Machine-learning estimates, not calculations

Q: What does ML-estimated r²SCAN+rVV10 give for a LaPb3(110) [Pm-3m]/Ti3O(10-11) [P-31c] stack?
A: The work of separation is 2.5 J/m2.

Q: What does ML-estimated r²SCAN+rVV10 give for a LaMg3(110) [Fm-3m]/SrNb2O6(010) [P21/c] stack (remark: this method failed a lab check: work of separation)?
A: The work of separation is 1.5 J/m2.

Task: estimate the ML-estimated r²SCAN+rVV10 result for the Al(001)/quartz-structured SiO2(0001) interface (remark: this method failed a lab check: a work of adhesion's change between two substrates).
Answer: work of separation 0.2 J/m2

Q: What does ML-estimated r²SCAN+rVV10 give for a Ba4Ta2O9(0001) [P63/m]/CaSnO3(01-12) [R-3] stack?
A: The work of separation is 1.1 J/m2.

Q: What does ML-estimated r²SCAN+rVV10 give for a Hf5Al3N(0001) [P63/mcm]/La2O3(01-11) [P-3m1] stack (remark: this method failed a lab check: work of separation)?
A: The work of separation is 1.9 J/m2.

Task: estimate the ML-estimated r²SCAN+rVV10 result for an OsSb2(110) [Pnnm]/GdGaO3(001) [Pnma] stack.
Answer: work of separation 0.7 J/m2

Q: What does ML-estimated r²SCAN+rVV10 give for a ScPt3(110) [Pm-3m]/NbN(10-11) [P-6m2] stack?
A: The work of separation is 4.5 J/m2.

Q: What does ML-estimated r²SCAN+rVV10 give for a SrO(100) [Fm-3m]/Sb2Te3(0001) [R-3m] stack?
A: The work of separation is 0.4 J/m2.

Q: What does ML-estimated r²SCAN+rVV10 give for Fm-3m Cu(111) on Fm-3m PrN(100) (remark: this method failed a lab check: work of separation)?
A: The work of separation is 1.5 J/m2.

Q: What does ML-estimated r²SCAN+rVV10 give for a Pd3Te2(110) [Cmcm]/TiAl(110) [P4/mmm] stack?
A: The work of separation is 3.1 J/m2.

Task: estimate the ML-estimated r²SCAN+rVV10 result for a NiSi2(110) [Fm-3m]/MnPt(101) [P4/mmm] stack.
Answer: work of separation 3.2 J/m2

Task: estimate the ML-estimated r²SCAN+rVV10 result for a TmTl(111) [Pm-3m]/SrF2(111) [Fm-3m] stack (remark: this method failed a lab check: work of separation).
Answer: work of separation 0.8 J/m2

Task: estimate the ML-estimated r²SCAN+rVV10 result for a Ni3B(010) [Pnma]/SrCuAs(0001) [P63/mmc] stack (remark: this method failed a lab check: work of separation).
Answer: work of separation 2.1 J/m2

Q: What does ML-estimated r²SCAN+rVV10 give for a PaIr3(100) [Pm-3m]/ZrN(100) [Fm-3m] stack?
A: The work of separation is 3.4 J/m2.

Task: estimate the ML-estimated r²SCAN+rVV10 result for Cmcm CaAg(010) on F-43m AgI(110) (remark: this method failed a lab check: work of separation).
Answer: work of separation 1.2 J/m2

Q: What does ML-estimated r²SCAN+rVV10 give for a MoP(0001) [P-6m2]/NdMg2(100) [Fd-3m] stack?
A: The work of separation is 3.2 J/m2.

Task: estimate the ML-estimated r²SCAN+rVV10 result for the Pt3Sn(111)/BiOCl(001) interface (remark: this method failed a lab check: a work of adhesion's change between two substrates).
Answer: work of separation 0.4 J/m2

Task: estimate the ML-estimated r²SCAN+rVV10 result for a ScPt(110) [Pm-3m]/PtSi(101) [Pnma] stack.
Answer: work of separation 3 J/m2

Task: estimate the ML-estimated r²SCAN+rVV10 result for a Th(110) [Fm-3m]/LaPb3(110) [Pm-3m] stack.
Answer: work of separation 2.4 J/m2

Q: What does ML-estimated r²SCAN+rVV10 give for Pnma Ir2Si(100) on Im-3m V(110)?
A: The work of separation is 6 J/m2.

Q: What does ML-estimated r²SCAN+rVV10 give for a VB(010) [Cmcm]/Ge(111) [Fd-3m] stack (remark: this method failed a lab check: work of separation)?
A: The work of separation is 3 J/m2.

Q: What does ML-estimated r²SCAN+rVV10 give for a ZrRu(100) [Pm-3m]/Ag2F(10-10) [P-3m1] stack?
A: The work of separation is 3.8 J/m2.

Task: estimate the ML-estimated r²SCAN+rVV10 result for a Sc2C(10-10) [P-3m1]/GaP(100) [F-43m] stack (remark: this method failed a lab check: work of separation).
Answer: work of separation 2.9 J/m2

Q: What does ML-estimated r²SCAN+rVV10 give for a ZrB12(100) [Fm-3m]/NiSb2(010) [Pnnm] stack?
A: The work of separation is 1.4 J/m2.